formula & symmetry & method & workfunction [eV] \\
\hline
(310)-oriented Cu₂Pd₇ surface & #12 & ML-r²SCAN+rVV10 & 5.16 \\